Surrogate-model predictions

- I4/m Nb21S8(110) on Fm-3m Au(111): ML-predicted r2SCAN+rVV10 separation work 3.8 J m-2